# Predictions of a model fitted to DFT for materials that may not exist (not simulated directly)

Calculations on cubic Au1 Nb6 Pt1 in Pm-3, No. 200 with ML-r²SCAN yield an interband part of Im ε(ω) at a photon energy of 0.75 eV of 79. With ML-r²SCAN, we obtain for cubic Fe4 Mn1 Zr1 in F-43m, No. 216 an interband part of Im ε(ω) at a photon energy of 0.75 eV of 50.0.